Surrogate-model predictions

At the ML-predicted r2SCAN+rVV10 level, the TiN(100) [Fm-3m]/Ti2GaC(0001) [P63/mmc] interface shows an interface separation energy of 3.07 J/m².

At the ML-predicted r2SCAN+rVV10 level, the CaO2H2(0001) [P-3m1]/NaRhO2(0001) [R-3m] interface shows an interface separation energy of 0.8 J/m².

At the ML-predicted r2SCAN+rVV10 level, the MnPt(001) [P4/mmm]/Ca4As2O(001) [I4/mmm] interface (remark: this method failed a lab check: work of separation) shows an interface separation energy of 1.49 J/m².

At the ML-predicted r2SCAN+rVV10 level, the YH2(110) [Fm-3m]/NdMg2(100) [Fd-3m] interface shows an interface separation energy of 1.59 J/m².